Rough figures, taken from calculations and perturbed at random

At the approximate HSE06 level, a nearest-neighbor pair of tungsten replacing a hafnium atom and sulfur substituting for oxygen in monoclinic HfO2 (remark: a level of S_O–W_Hf may be missing) shows a stabilization energy of the pair in S_O(0) + W_Hf(+2) → S_O–W_Hf(+2) of 0.19 eV.